Estimates, from a fitted model

For each compound: ML-estimated Debye temperature Θ_D [kelvin]; ML-estimated thermal conductivity [W/(m K)]
gadolinium platinum germanide (GdPt3Ge): 228 8.5
Ca2Mn3O2P2: 363 3.20
intermetallic Pd2CuFe: 309 63
silver sulfide (AgS2): 238 9.1
Gd2Fe2C3 (C2/m): 378 5.4
strontium rhodium phosphide (SrRhP): 275 14.1
zinc copper nitride (ZnCu4N): 317 19.3
SrAl0.85Sm0.15B3O7: 641 4.06
intermetallic Os0.8Pd0.2: 421 68
Sm3Sb4Pd7: 199 8.8
tungsten rhenium silicide (WReSi): 330 12.3
RbS2: 168 0.88
intermetallic RbRhBi: 125 9.3
SRuFeSi: 423 5.3
Mo5AsB2: 466 22.4
mercury copper gadolinium sulfide (HgCuGdS3): 214 0.75
cobalt palladium telluride (Co0.14Pd0.86Te2): 210 15.8
Hf0.94N0.06C0.82: 547 31.5
cubic NbTaTiNiZr (Im-3m, #229): 269 16.5
Mn3InOs: 335 8.0
samarium holmium scandium oxide (Sm0.7Ho0.3ScO3): 514 2.10
europium cobalt germanide (Eu2CoGe2): 232 1.74
iron chloride (Fe0.85Cl0.15): 359 18.0
Sr2CuTe0.67W0.33O6: 398 2.28
MnBi3Pd: 112 7.9
NbBi2: 195 7.8
Mg3Sb0.4975Bi1.4525Lu0.04Te0.01: 182 1.12
ErGaRh2: 316 36.6
TbB1.2Al2.8: 479 29.1
LaPtB: 238 11.2
NiAsS3: 250 3.60
LuSi2Os3: 323 9.9